Compound, Symmetry, Case, Theory, Work function [eV]
TiSn3Sb5, P-43n, (110) surface, ML-r2SCAN+rVV10, 4.5
(112)-oriented Y2LaC4 surface, #12, -, ML-r2SCAN+rVV10, 2.6
Ca2Mg2Mn15, C2, (110) surface, ML-r²SCAN, 3.3
molybdenum (Mo), #227, (111) surface plane, ML-r²SCAN, 4.0
(105)-oriented Bi2ZnSr surface, #139, -, ML-r2SCAN+rVV10, 3.6
Hf3Mn4AlFe4, C2, (42-3) surface, ML-r2SCAN+rVV10, 4.0
(0001)-oriented NiCa2B surface, #187, -, ML-r²SCAN, 3.2
SrRu3P2, P6/mmm, (11-21) surface, ML-r²SCAN, 3.9
(001)-oriented Fe3Co9Si7Mo4 surface, #139, -, ML-r²SCAN, 4.3
Li6MgZn2, R-3m, (11-20) surface, ML-r²SCAN, 3.1
(100)-oriented Zr3MgN4 surface, #139, -, ML-r²SCAN, 2.1
(0001)-oriented Ta5O6 surface, #193, -, ML-r²SCAN, 4.0
(111)-oriented Mg4Ir surface, #229, -, ML-r²SCAN, 3.6
(100)-oriented In3Ag surface, #221, -, ML-r²SCAN, 4.1
(310)-oriented Ni7W3 surface, #12, -, ML-r²SCAN, 5.0
(10-12)-oriented Sn3Ti5 surface, #193, -, ML-GGA-PBEsol, 4.3